These calculated values have been blurred a little, so none is exact

4H-SiC, first-neighbour pair formed by Ga on the Si sublattice and one C atom in an interstitial position by approximate HSE06 => (0/-1) level measured from the valence band maximum 2.13 eV
monoclinic HfO2, N on O's site next to interstitial F by approximate HSE06 (remark: N_O–F_i(+3) can rearrange into a lower defect; the host may rearrange around N_O–F_i(+3); N_O–F_i(+2) can rearrange into a lower defect; the host may rearrange around N_O–F_i(+2); N_O–F_i can rearrange into a lower defect) => (+3/+2) level measured from the valence band maximum 1.52 eV
HfZrO4 (Pc), vacancy of Hf next to a vacancy of O, an ordered alloy by approximate HSE06 (remark: the host may rearrange around v_Hf–v_O(+1); the host may rearrange around v_Hf–v_O(0)) => (+1/0) level measured from the valence band maximum 1.13 eV